However they are worded, all statements below give machine-learned estimates of the named method's results, not calculations or measurements. Some random noise has been added.

For the sequential binding energy (energy with which the preformed neutral cluster holds one further neutral interstitial) for nickel at an interstitial site held at a dopant-vacancy complex of composition ZnV in Si, the ML-predicted hybrid DFT (HSE06) value is 2.8 eV.
System: a vacancy decorated with one Te and three Sn on adjacent substitutional sites in diamond-cubic germanium; functional: ML-predicted hybrid DFT (HSE06); cluster binding energy (isolated neutral vacancy and dopants minus the neutral cluster): 4.05 eV.
The ML-predicted hybrid DFT (HSE06) number for the incremental interstitial binding energy of an interstitial gold atom attached to the dopant-decorated vacancy Be3V in Si (remark: all defects neutral) is 4.8 eV.
Method: ML-predicted hybrid DFT (HSE06); property: stepwise interstitial binding energy; structure: the Ru_i defect trapped by a vacancy whose nearest neighbours include one Be in diamond cubic Si (remark: all defects neutral); value: 3.9 eV.
Our ML-predicted hybrid DFT (HSE06) estimate of the incremental binding energy (separate cluster and interstitial minus the combined complex, all neutral) for a single manganese interstitial added to a complex of one vacancy and three Sn on adjoining lattice sites in diamond-cubic Ge (Fd-3m) is 2.2 eV.
Note that the ML-predicted hybrid DFT (HSE06) binding energy (positive if they attract) (between neutral defects) for the Zn_{i}–Nb_{i} pair in elemental silicon is about 0.48 eV.
Note that the ML-predicted hybrid DFT (HSE06) binding energy (energy released on pairing) for neutral pair from neutral constituents for a substitutional Li impurity at the Ge site neighboring a substitutional Zn impurity at the Ge site in zinc blende Si₀.₅Ge₀.₅ (ordered mixed crystal) is 1.1 eV.
As for the complex formed when one boron atom in an interstitial position joins the ZnV complex in Ge, the capture energy (drop in energy on adding one neutral interstitial to the neutral cluster) with ML-predicted hybrid DFT (HSE06) comes out at 4.9 eV.
For the interstitial binding energy (relative to the existing neutral cluster and a distant neutral interstitial, positive if bound) for a single molybdenum interstitial attached to the dopant-decorated vacancy As3V in diamond cubic silicon (Fd-3m), the ML-predicted hybrid DFT (HSE06) value is 1.8 eV.
Within ML-predicted hybrid DFT (HSE06), the binding energy (positive if they attract) (between neutral defects) for a pair made of a substitutional Ti atom and a substitutional vanadium atom in diamond cubic Si (Fd-3m, No. 227) comes to 1.47 eV.
With the ML-predicted hybrid DFT (HSE06) functional, the pair binding energy (neutral defects, energy cost of separating the pair) for substitutional Cu on the Ge site complexed with substitutional Ni on the Ge site in zinc-blende SiGe (F-43m, alloy in an ordered configuration) works out to 0.3 eV.
Here the trap binding energy (last interstitial only, all species neutral, positive if trapped) for the complex formed when one silver atom in an interstitial position joins the dopant-decorated vacancy Te4V in diamond-cubic germanium (Fd-3m) is given by ML-predicted hybrid DFT (HSE06) as about 1.38 eV.
